Learned estimates of DFT results for known or invented materials (not calculations)

Rb₂HfSiSe₅ (P2₁/m, No. 11) | ML-r²SCAN+rVV10 | hole mass: 1.1 m_e
Cs₉Cd₃Co₃Cu₂Cl₂₈ (C2, No. 5) | ML-r²SCAN+U+rVV10 | hole mass: 5 m_e
ZnNiFeGaO5 (P3m1) | ML-r²SCAN+U | hole mass: 3 m_e
NH₄NiSeO₄·H₂O (Pmn2₁, No. 31) | ML-r²SCAN+U+rVV10 | hole mass: 7 m_e